Rough figures, taken from calculations and perturbed at random

compound; symmetry; case; theory; remark; result
wurtzite AlN; -; complex of Ge substituting for Al and a N vacancy; approximate HSE06; -; ε(0/-2) − E_V 4.11 eV
alpha-GaN; -; B substituting for Ga paired with a C atom occupying a N site; approximate HSE06; -; binding energy (positive if they attract) (Fermi level at the conduction band's bottom) 0.01 eV
4H-SiC; P63mc; Ti_Si-V_C complex; approximate HSE06; -; position of the -1/-2 level above the VBM 2.61 eV
h-BN; P63/mmc; interstitial hydrogen; approximate HSE06; -; energy of the +1/-1 transition above the valence band top 3.36 eV
α-Al2O3; -; N on O's site next to interstitial Cu; approximate HSE06; N_O–Cu_i(+5) may not be converged; transition level above valence band (+5/+3) -0.39 eV
m-HfO2; -; complex of tin on the hafnium site and an extra, interstitial oxygen atom; approximate HSE06; -; neutral-state association energy -0.02 eV
Hf0.5Zr0.5O2 in hafnia's polar orthorhombic form, with Hf and Zr in alternate (001) planes; -; Sc on Hf's site next to a vacancy of O; approximate HSE06; -; thermodynamic +2/+1 level above the valence band 0.33 eV
Ga2O3; -; interstitially diffusing P in the +5 charge state, β-phase; approximate r2SCAN; In r2SCAN a form with the displaced host atom further from the guest, or the host further rearranged, lies up to 0.2 eV below the lowest compact form; migration energy (along [0 1 0]) 2.67 eV
sinoite (Si2N2O); -; complex of F replacing an O atom and a H interstitial; approximate HSE06; the host may rearrange around F_O–H_i(0); 0/-2 charge-state transition energy above the VBM 5.82 eV
germanium; -; B_Ge-O_i pair; approximate HSE06; -; complex binding energy with E_F at the valence band's top 0.58 eV
silicon; -; Se substituting for Si and Au on the Si sublattice on neighbouring sites; approximate HSE06; -; binding energy of the pair in charge state +1 1.91 eV
rutile SnO2; P42/mnm; first-neighbour pair formed by the H_i defect and a vacant O site; approximate HSE06; the atom fills the vacancy; pair binding energy (v_O(0) + H_i(+1) → v_O–H_i(+1)) 0.7 eV
diamond (C); -; S_C-Si_C complex; approximate HSE06; -; complex binding energy with E_F at the valence band's top -0.49 eV
α-quartz SiO2; -; C_Si-Li_i pair; approximate HSE06; C_Si–Li_i can rearrange into a lower defect; association energy for C_Si(0) + Li_i(+1) → C_Si–Li_i(+1) 0.24 eV
monoclinic ZrO2; P21/c; Ca on the Zr site next to Ga substituting for Zr; approximate HSE06; "the host may rearrange around Ca_Zr–Ga_Zr(0); the host may rearrange around Ca_Zr–Ga_Zr(-1)"; transition level for 0/-1 relative to the VBM 0.66 eV
zinc-blende GaAs; -; interstitially diffusing Ge in the +2 charge state; approximate r2SCAN; -; energy barrier for diffusion (excluding formation) (in all three dimensions) 1.33 eV